Machine-learning estimates, not calculations

Compound  Symmetry  Case  Theory  Result
zinc-blende CdTe  -  vacancy of Cd next to interstitial Li  ML-estimated HSE06  binding energy (positive if they attract) (between neutral defects) 1.39 eV
zinc-blende GaAs  -  Ge on Ga's site next to Y on Ga's site  ML-HSE06  binding energy (positive if they attract) (between neutral defects) 0.03 eV
InGaZnO4  P2/m  nearest-neighbor pair of Sn on the In site and Al in place of one In atom, an ordered alloy  ML-HSE06  energy gain upon Al_In(0) + Sn_In(+1) → Al_In–Sn_In(+1) -0.05 eV
cubic Sc2O3  Ia-3  P at a site normally held by Sc adjacent to Sr occupying one Sc site  estimated HSE06  binding energy for P_Sc(+2) + Sr_Sc(-1) → P_Sc–Sr_Sc(+1) 0.96 eV
zinc-blende SiGe  F-43m  As at a Ge site next to interstitial C, an ordered alloy  surrogate HSE06  fixed-charge binding energy for As_Ge(+1) + C_i(0) → As_Ge–C_i(+1) 0.3 eV
α-quartz SiO2  -  nearest-neighbour pair of one F atom in an interstitial position and the Sb_Si substitutional defect  ML-estimated HSE06  energy lowering upon pairing, Sb_Si(+1) + F_i(-1) → Sb_Si–F_i(0) 2.09 eV
rutile SnO2  P42/mnm  Sb occupying one Sn site adjacent to an interstitial Ni atom  ML-HSE06  pair binding energy for a Fermi level at mid-gap -0.84 eV
hexagonal La2O3  P-3m1  vacancy of La next to interstitial Cl  ML-predicted HSE06  binding energy (positive if they attract) (between neutral defects) 3.5 eV
monoclinic ZrO2  -  antimony substituting for zirconium next to a fluorine interstitial  ML-predicted HSE06  binding energy, neutral complex from neutral partners 2.87 eV
w-AlN  -  complex of a Zr atom occupying an Al site and a Cr interstitial  ML-predicted HSE06  neutral binding energy 1.21 eV
beta-Ga2O3  C2/m  first-neighbour pair formed by an extra Be atom between lattice sites and an interstitial Ga atom  ML-estimated HSE06  binding energy of the +5 complex -1.47 eV
4H-SiC  -  nearest-neighbour configuration of a single B atom replacing C and the Pd_C substitutional defect  surrogate HSE06  pair binding energy at total charge +3 1.13 eV
diamond-cubic germanium  Fd-3m  complex formed by a substitutional silicon atom and a substitutional vanadium atom  estimated HSE06 hybrid DFT  binding energy (positive if they attract) (Fermi level at mid-gap) -0.02 eV
BN  F-43m  Si_B-Co_i pair  ML-predicted HSE06  pair binding energy for a Fermi level at the valence band's top -1.63 eV
Hf0.5Zr0.5O2 in hafnia's polar orthorhombic form, with Hf and Zr in alternate (001) planes  -  P_O-Si_Hf pair  ML-estimated HSE06  reaction energy gain for P_O(+7) + Si_Hf(0) → P_O–Si_Hf(+7) 2.99 eV
zinc-blende InP  -  one F atom in place of a host P atom adjacent to interstitial Na  estimated HSE06  binding energy (Fermi level at mid-gap) -0.11 eV
bulk 2H-MoS2  -  Li on the Mo sublattice and the W-on-Mo substitution side by side  ML-estimated HSE06  energy lowering upon pairing, Li_Mo(0) + W_Mo(0) → Li_Mo–W_Mo(0) 0.05 eV
β-Si3N4  -  As replacing a N atom next to an O_N substitution  ML-estimated HSE06  binding energy of the complex formed via As_N(0) + O_N(-3) → As_N–O_N(-3) 0.96 eV
zinc-blende ZnSe  F-43m  first-neighbour pair formed by one Co atom in an interstitial position and the O-on-Se substitution  ML-estimated HSE06  binding energy for O_Se(0) + Co_i(+2) → O_Se–Co_i(+2) 0.22 eV
HfSiO4  I41/amd  Fe-on-Si substitution adjacent to the Mg_Hf substitutional defect  ML-estimated HSE06  binding energy of the neutral pair 1.66 eV
silicon  -  complex of an extra, interstitial C atom and an extra, interstitial Cu atom  ML-predicted HSE06  binding energy of the pair in charge state -1 1.61 eV
alpha-Al2O3  R-3c  nearest-neighbour configuration of substitutional Be on the Al site and one Hf atom in place of a host Al atom  ML-estimated HSE06  pair binding energy for a Fermi level at the conduction band's bottom -0.05 eV
monoclinic HfO2  P21/c  Cu on Hf's site next to interstitial H  estimated HSE06  binding energy of the complex formed via Cu_Hf(-3) + H_i(+1) → Cu_Hf–H_i(-2) 1.71 eV
orthorhombic Si2N2O  -  Sn occupying one Si site immediately neighbouring one Re atom in place of a host Si atom  surrogate HSE06  pair binding energy at total charge +2 0.14 eV